Rough figures, taken from calculations and perturbed at random

Crystal & Case & Theory & Result \\
\hline
monoclinic HfO2 & complex of S on the O site and Ti replacing a Hf atom & approximate HSE06 & (0/-1) level measured from the valence band maximum 3.89 eV \\
corundum (Al2O3) & Ga at a site normally held by Al paired with substitutional Mg on the Al site at nearest-neighbour distance & approximate HSE06 & binding energy at E_F = the valence band's top -0.4 eV \\